Surrogate-model predictions

low quartz (silica), (Si_{O} + S_{O}) complex by ML-estimated hybrid DFT (HSE06) (remark: shallow levels aren't counted) -> Ec − ε(+1/0) 4.58 eV
θ-Al2O3 (space group C2/m), Br on O's site next to Mg on Al's site by ML-estimated hybrid DFT (HSE06) (remark: shallow levels aren't counted) -> Ec − ε(+1/0) 5.63 eV
2H-molybdenum disulfide (space group P63/mmc), (Mn_{Mo} + La_{Mo}) complex by ML-predicted hybrid DFT (HSE06) (remark: shallow levels aren't counted) -> Ec − ε(0/−1) 0.6 eV
argutite (germanium dioxide), (W_{Ge} + Cd_{Ge}) complex by ML-hybrid DFT (HSE06) (remark: shallow levels aren't counted) -> Ec − ε(0/−1) 0.27 eV
IGZO (space group P2/m), (Zn_{O} + As_{Ga}) complex, alloy with ordered site occupancy by ML-hybrid DFT (HSE06) (remark: shallow levels aren't counted) -> Ec − ε(+1/0) 1.16 eV
alpha-tin monoxide (space group P4/nmm), (I_{O} + B_{Sn}) complex by ML-estimated hybrid DFT (HSE06) (remark: shallow levels aren't counted) -> Ec − ε(+1/0) 0.43 eV
monoclinic hafnium oxide (space group P21/c), (Fe_{i} + Sn_{Hf}) complex by estimated hybrid DFT (HSE06) (remark: shallow levels aren't counted) -> Ec − ε(+4/+3) 4.92 eV
sinoite (disilicon dinitride oxide), (S_{O} + Al_{Si}) complex by surrogate hybrid DFT (HSE06) (remark: shallow levels aren't counted) -> Ec − ε(0/−1) 4.61 eV
C (space group Fd-3m), interstitial Li next to interstitial Li by ML-predicted hybrid DFT (HSE06) (remark: shallow levels aren't counted) -> Ec − ε(+1/0) 2.48 eV
CaF2 (space group Fm-3m), Ni on Ca's site next to interstitial Cl by surrogate hybrid DFT (HSE06) (remark: shallow levels aren't counted) -> Ec − ε(+1/0) 6.98 eV
c-boron nitride, (Cl_{i} + F_{N}) complex by surrogate hybrid DFT (HSE06) (remark: shallow levels aren't counted) -> Ec − ε(0/−1) 0.93 eV
zircon-type ZrSiO4, (N_{O} + Be_{Zr}) complex by ML-estimated hybrid DFT (HSE06) (remark: shallow levels aren't counted) -> Ec − ε(+3/+2) 5.23 eV
rhombohedral perovskite lanthanum aluminate, (Ga_{La} + Ba_{La}) complex by estimated hybrid DFT (HSE06) (remark: shallow levels aren't counted) -> Ec − ε(−1/−3) 0.6 eV
wurtzite aluminum nitride, (Ti_{Al} + Sn_{Al}) complex by estimated hybrid DFT (HSE06) (remark: shallow levels aren't counted) -> Ec − ε(0/−1) 1.3 eV
c-boron arsenide, (V_{B} + F_{As}) complex by ML-predicted hybrid DFT (HSE06) (remark: shallow levels aren't counted) -> Ec − ε(−1/−2) 0.18 eV
monoclinic gallium oxide, (O_{i} + Co_{i}) complex by estimated hybrid DFT (HSE06) (remark: shallow levels aren't counted) -> Ec − ε(+3/+2) 3.58 eV